CaTeO3 (space group P21) was studied in ML-DFT (r2SCAN), where its C11 equals 59 GPa.

Within ML-hybrid DFT (HSE06), NaSr2ReN4 (space group P1) is found to have an estimated Eg^dir (with SOC) of 3.3 eV.

K3PaGe2Te6 (space group C2/m) was studied in ML-r²SCAN+rVV10 shifted to the HSE06 gap, where its photon energy hν at the 10 per micron onset of direct absorption equals 2.3 eV.

O_i in ZrO2 (space group P21/c) (growth conditions giving the lowest defect formation energy) was studied in ML-r²SCAN with HSE06 band edges (remark: further charges may be stable), where its formation energy in the +1 charge state with the Fermi level at the valence band maximum equals 1.7 eV.